Estimated by a model fitted to DFT

estimated HSE06 gives Mo on B's site next to Re on B's site in h-BN in P63/mmc a binding energy (positive if they attract) (Fermi level at the valence band's top) of -2.63 eV.
surrogate HSE06 predicts that the +2 state of mobile interstitial Sn in zinc-blende ZnTe has a diffusion barrier of 1.07 eV.
ML-predicted HSE06 predicts that the Be_Zr-Ge_Zr complex in m-ZrO2 (remark: shallow levels aren't counted) has a location of ε(-2/-4) above the valence band edge of 4.01 eV.
ML-estimated HSE06 gives the nearest-neighbour pair of Cd substituting for Ga and a vacancy left by a missing Ga atom in zinc-blende GaAs a pair binding energy (Cd_Ga(-1) + v_Ga(-2) → Cd_Ga–v_Ga(-3)) of -0.26 eV.
ML-predicted HSE06 gives O on Se's site next to Si on W's site in bulk 2H-WSe2 a binding energy (positive if they attract) (Fermi level at mid-gap) of 0.2 eV.
surrogate HSE06 predicts that the Al_Zr-As_Hf pair in HfZrO4 in Pc (an ordered alloy) (remark: shallow levels aren't counted) has a ε(0/-2) − E_V of 3.58 eV.
surrogate HSE06 gives Ge on Si's site next to Pd on Si's site in diamond cubic Si in Fd-3m a binding energy (positive if they attract) (Ge_Si(0) + Pd_Si(+2) → Ge_Si–Pd_Si(+2)) of 0.04 eV.
ML-predicted HSE06 gives the nearest-neighbour pair of Li at a site normally held by Si and a single Sr atom replacing Si in α-quartz SiO2 (remark: shallow levels aren't counted) a 0/-1 thermodynamic level (from VBM) of 2.38 eV.
ML-estimated HSE06 predicts that the Re_Mg substitutional defect immediately neighbouring one Cl atom in place of a host O atom in B1 MgO has a defect-pair binding energy for Cl_O(+1) + Re_Mg(+1) → Cl_O–Re_Mg(+2) of -0.37 eV.
estimated HSE06 gives the V_O-Cl_i complex in anatase TiO2 in I41/amd a complex binding energy, v_O(+2) + Cl_i(0) → v_O–Cl_i(+2) of 0.49 eV.
ML-predicted HSE06 predicts that Y on Si's site next to interstitial K in 4H-SiC has a complex binding energy for total charge +1 of 0.46 eV.
ML-predicted HSE06 gives a complex of carbon at a silicon site and a tin atom occupying a silicon site in beta-Si3N4 a binding energy (positive if they attract) (C_Si(0) + Sn_Si(0) → C_Si–Sn_Si(0)) of 0.45 eV.
surrogate HSE06 predicts that the Re-on-La substitution and Ga on the O sublattice side by side in hexagonal La2O3 has a binding energy (Fermi level at the conduction band's bottom) of 0.73 eV.
estimated HSE06 gives a vacancy of O next to interstitial Ni in β-Ga2O3 an association energy for v_O(0) + Ni_i(+2) → v_O–Ni_i(+2) of 0.77 eV.
ML-estimated HSE06 predicts that migration of interstitial platinum in SnO2 in P42/mnm (rutile, charge +4) has a diffusion barrier of 1.85 eV.
surrogate HSE06 predicts that the C monovacancy and the Ag-on-C substitution on neighbouring sites in cubic diamond (C) (remark: shallow levels aren't counted) has a charge transition level (-3/-4) below the conduction band minimum of 0.25 eV.
ML-predicted HSE06 gives Ca on Al's site next to interstitial Co in α-Al2O3 (remark: shallow levels aren't counted) a transition level above valence band (+2/+1) of 1.34 eV.
surrogate HSE06 predicts that interstitial Ca, q = +2 in GeO2 in P42/mnm (rutile) has an activation energy for migration of 0.45 eV.
ML-estimated HSE06 gives an extra, interstitial chromium atom paired with an extra, interstitial lithium atom in zinc-blende InP (remark: shallow levels aren't counted) a +3/+2 ionization level above the VBM of 0.13 eV.
ML-predicted HSE06 gives the nearest-neighbour pair of Al substituting for Ga and one Na atom in place of a host Zn atom in crystalline InGaZnO4, with Ga and Zn ordered in rows a fixed-charge binding energy (q = -1) of 0.02 eV.
estimated HSE06 gives Cl on S's site next to Nb on Zn's site in zinc-blende ZnS (remark: shallow levels aren't counted) a +1/0 level, VBM-referenced of 2.45 eV.
ML-estimated HSE06 gives P on Zn's site next to Sr on Zn's site in wurtzite ZnO (remark: shallow levels aren't counted) a E(+3/+1) − E_VBM of 1.74 eV.
estimated HSE06 gives Cd on In's site next to Cu on In's site in bixbyite In2O3 (remark: shallow levels aren't counted) a -2/-3 level relative to the VBM of 2.35 eV.
estimated HSE06 gives Se on S's site next to Ta on W's site in bulk 2H-WS2 a binding energy for all-neutral constituents of -0.06 eV.
ML-estimated HSE06 gives one Mo atom in place of a host Ga atom as a nearest neighbour of Ga at an interstitial site in wurtzite GaN (remark: shallow levels aren't counted) a transition level above valence band (+2/+1) of 2.09 eV.
ML-estimated r2SCAN gives Co(i)^+2 in Ge (diamond-cubic) a long-range migration barrier of 0.38 eV.
ML-predicted HSE06 gives C on Y's site next to interstitial Y in bixbyite Y2O3 a binding energy (attraction positive) for C_Y(-4) + Y_i(0) → C_Y–Y_i(-4) of 4.84 eV.
estimated HSE06 predicts that P occupying one N site in the first coordination shell of an extra Be atom between lattice sites in wurtzite AlN (remark: shallow levels aren't counted) has a +2/0 level, VBM-referenced of 3.79 eV.
surrogate HSE06 predicts that a Cu_i interstitial beside Ca on the Zr site in ZrSiO4 in I41/amd has a binding energy for Ca_Zr(-2) + Cu_i(+1) → Ca_Zr–Cu_i(-1) of 1.14 eV.
ML-HSE06 predicts that the B_Hf-S_O complex in baddeleyite-type HfO2 has an association energy for B_Hf(-2) + S_O(0) → B_Hf–S_O(-2) of 1.85 eV.
estimated r2SCAN predicts that Mg migration by the vacancy mechanism in CoSi2 in Fm-3m (fluorite-type, on Si's site, paired with a vacancy of Si) has an energy barrier for diffusion (excluding formation) of 2.11 eV.
ML-predicted HSE06 gives a complex of Cu on the Be site and Sc substituting for Be in wurtzite BeO (remark: shallow levels aren't counted) a 0/-2 charge-state transition energy above the VBM of 8.22 eV.